Machine-learning estimates, not calculations

Crystal, Theory, Remark, Work of separation [J/m²]
CoAl(110) (Pm3̄m)/CuI(112̄0) (P6₃mc) junction, ML-estimated r2SCAN+rVV10, this method failed a lab check: work of separation, 1.2
BaSnO₃(100) (Pm3̄m)/Cu₂CdSiTe₄(001) (I4̄2m) junction, ML-estimated r2SCAN+rVV10, -, 1
HfSiS(001) (P4/nmm)/ZnGeO₃(0001) (R3̄) junction, ML-estimated r2SCAN+rVV10, this method failed a lab check: work of separation, 0.5
YRh₂(100) (Fd3̄m)/HfS₃(001) (P2₁/m) junction, ML-estimated r2SCAN+rVV10, this method failed a lab check: work of separation, 1.8
RbCaF₃(110) (Pm3̄m)/Ba₂Bi₂O₅(100) (P2₁/c) junction, ML-estimated r2SCAN+rVV10, -, 0.6
NbGe₂(101̄0) (P6₂22)/SrCO₃(101) (Pnma) junction, ML-estimated r2SCAN+rVV10, this method failed a lab check: work of separation, 0.8
Pm-3m PrHg(111) on P-3m1 Ta2C(01-11), ML-estimated r2SCAN+rVV10, -, 2.3
P63/mmc MnAs(10-10) on Cmcm CrB(021), ML-estimated r2SCAN+rVV10, -, 3.1
MoP(101̄0) (P6̄m2)/Y₂BiO₂(101) (I4/mmm) junction, ML-estimated r2SCAN+rVV10, -, 1.3
HfSi(210) with a TiN(001) overlayer, ML-estimated r2SCAN+rVV10, "this method has passed no lab check, and failed one on pairs that react", 1.7
C(100) (Fd3̄m)/FeP₂(101) (Pnnm) junction, ML-estimated r2SCAN+rVV10, -, 5.2
YSi₂(101̄1) (P6/mmm)/Co₂Al₉(011) (P2₁/c) junction, ML-estimated r2SCAN+rVV10, -, 1.9
SrPd₅(101̄0) (P6/mmm)/ZnS(110) (F4̄3m) junction, ML-estimated r2SCAN+rVV10, this method failed a lab check: work of separation, 1.7
Mo₃Si(110) (Pm3̄n)/Ag₂BaSnSe₄(001) (I222) junction, ML-estimated r2SCAN+rVV10, this method failed a lab check: work of separation, 2.4
RuO₂(110) with an Ag(001) overlayer, ML-estimated r2SCAN+rVV10, "this method has passed no lab check, and failed one on pairs that react", 1.5
Sr₃As₄(110) (Fdd2)/CoCr₂O₄(100) (Fd3̄m) junction, ML-estimated r2SCAN+rVV10, -, 1.9